Surrogate-model predictions

ML-estimated HSE06 gives the nearest-neighbour configuration of B substituting for Zr and Fe at a site normally held by Zr in m-ZrO2 (remark: shallow levels aren't counted) a ε(0/-1) referenced to the valence band edge of 1.3 eV.
ML-hybrid DFT (HSE06) predicts that a pair made of Ga-site Sc and vanadium in an interstitial position in GaN has a binding energy of the complex for Sc<sub>Ga</sub> (q = 0) + vanadium<sub>i</sub> (q = +2) → (Sc<sub>Ga</sub>–vanadium<sub>i</sub>) (q = +2) (positive if bound) of 0.35 eV.
surrogate HSE06 predicts that Sn in place of one Hf atom paired with a missing O atom in polar orthorhombic HfO2 (remark: shallow levels aren't counted) has a charge transition level (+2/0) below the conduction band minimum of 2.79 eV.
ML-predicted HSE06 gives the K_i-O_i pair in α-Al2O3 [R-3c] (remark: shallow levels aren't counted) a +1/-1 ionization level above the VBM of 3.73 eV.
ML-DFT-HSE06 predicts that Bi on Si's site next to interstitial vanadium (V, which isn't a vacancy) in diamond cubic Si [Fd-3m] has a complex binding energy ((Bi_Si-vanadiumᵢ)¹⁺ formed from Bi_Si¹⁺ + vanadiumᵢ⁰, isolated defects minus complex) of 0.25 eV.
estimated HSE06 gives a nearest-neighbor pair of Sb on the Ga site and As at an O site in β-Ga2O3 [C2/m] a binding energy at E_F = the conduction band's bottom of 0.64 eV.
ML-estimated HSE06 gives Cd occupying one Ga site in the first coordination shell of Cd substituting for Ga in crystalline InGaZnO4, with Ga and Zn ordered in rows a complex binding energy with E_F at the conduction band's bottom of -0.41 eV.
ML-HSE06 predicts that the Sn-on-Al substitution in the first coordination shell of the N monovacancy in wurtzite AlN [P63mc] has a pair binding energy (Sn_Al(0) + v_N(0) → Sn_Al–v_N(0)) of 3.15 eV.